A fitted model's guesses for known or invented materials (not first-principles results):

When rhombohedral double perovskite Ba2BiSbO6 (01-12) with a rhombohedral MgAl2Se4 (0001) overlayer is calculated with ML-r2SCAN+rVV10, the interface dipole potential is 0.31 eV.
We ran ML-r2SCAN+rVV10 on orthorhombic perovskite NdScO3 (101) with a cubic KMgF3 (100) overlayer, coincidence cell 2 and found that its interface dipole potential is 0.47 eV.
When cubic AlAs (110) with a monoclinic Ta2Se3 (10-1) overlayer is calculated with ML-r2SCAN+rVV10, the interface dipole potential is -0.14 eV.
When cubic PbSe (100) with a tetragonal KAlF4 (001) overlayer is calculated with ML-r2SCAN+rVV10, the interface dipole potential is -0.54 eV.